Estimated by a model fitted to DFT

AlAs, Ge_i migration, neutral
functional: ML-estimated r²SCAN
migration barrier: 0.99 eV

θ-Al2O3 (C2/m, #12), diffusion of the W_Al-V_Al complex, neutral
functional: ML-r²SCAN
migration barrier: 3.27 eV

bixbyite In2O3 (Ia-3, #206), Ni_i migration, +3 charge state
functional: ML-predicted r²SCAN
migration barrier: 1.11 eV

4H-SiC (P63mc, #186), Zr_i migration, +2 charge state
functional: surrogate HSE06
migration barrier: 2.37 eV

diamond-cubic C (Fd-3m, #227), Ti_i migration, +2 charge state
functional: ML-HSE06
migration barrier: 2.37 eV

ZrSiO4 (I41/amd), C migration by the interstitial mechanism, zircon-type, charge -2
functional: surrogate r²SCAN
migration barrier: 1.26 eV

Si, diffusion of the Sn_Si-V_Si complex, -2 charge state
functional: ML-predicted r²SCAN
migration barrier: 1.78 eV

ZnSe, diffusion of the Zr_Zn-V_Zn complex, neutral
functional: ML-predicted r²SCAN
migration barrier: 1.59 eV

zircon-type HfSiO4 (I41/amd, #141), diffusion of the N_O-V_O complex, neutral
functional: surrogate r²SCAN
migration barrier: 3.29 eV

α-quartz SiO2 (P3221, #154), Be_i migration, neutral
functional: surrogate r²SCAN
migration barrier: 1.13 eV

ordered ferroelectric Hf0.5Zr0.5O2 (Pc, #7), Mn_i migration, +4 charge state
functional: ML-r²SCAN
migration barrier: 2.4 eV

Al, diffusion of the Cu_Al-V_Al complex
functional: ML-r²SCAN
migration barrier: 0.8 eV